Estimates from a network trained on simulations for real and hypothetical materials (not calculations)

SrZnOSe [No. 63]; ML-HSE; electronic permittivity 4.84